According to ML-r2SCAN shifted to the HSE06 gap, AgMg(NH)(NH2) [#62] has an α at 589 nm (direct transitions only) of 0.0 per μm. According to ML-r2SCAN meta-GGA, La4Y2Si3Sn6Ir2 [#1] has a stiffness coefficient c66 of 42.9 GPa. According to ML-r2SCAN meta-GGA, LaPt2AsSb [R-3] has an imaginary dielectric function ε2 (interband only) at 5 eV of 8.5. According to ML-r2SCAN+rVV10, Ba4CaSe2 [#63] has a DOS at the Fermi level of 0.518 per eV per atom.